AuPb2–β-Ga2O3 (001) interface
functional: ML-r2SCAN meta-GGA
specific interfacial energy: 1.28 J/m^2

Zr3Si2–AlGaAs2 (110) interface
functional: ML-r2SCAN meta-GGA
specific interfacial energy: 0.58 J/m^2

Lu5Si3–Si (100) interface, with segregated Zr
functional: ML-r2SCAN meta-GGA
specific interfacial energy: 0.65 J/m^2

InBi on β-Ga2O3(100)
functional: ML-r2SCAN meta-GGA
specific interfacial energy: 0.93 J/m^2

MgPd–ZnS (001) interface
functional: ML-r2SCAN meta-GGA
specific interfacial energy: 0.29 J/m^2

TiCu on In2AsP(110)
functional: ML-r2SCAN meta-GGA
specific interfacial energy: -0.45 J/m^2

Pd5In3–AlGaN2 (0001) interface
functional: ML-r2SCAN meta-GGA
specific interfacial energy: 1.66 J/m^2

ScCu–AlAs (001) interface
functional: ML-r2SCAN meta-GGA
specific interfacial energy: -0.41 J/m^2

MgPd on GaSb(110)
functional: ML-r2SCAN meta-GGA
specific interfacial energy: 0.44 J/m^2

Ti2Ga–Ge (111) interface
functional: ML-r2SCAN meta-GGA
specific interfacial energy: 0.38 J/m^2

CaSi–BP (001) interface
functional: ML-r2SCAN meta-GGA
specific interfacial energy: 0.26 J/m^2

TiPt8 on InGaAs2(001)
functional: ML-r2SCAN meta-GGA
specific interfacial energy: 0.32 J/m^2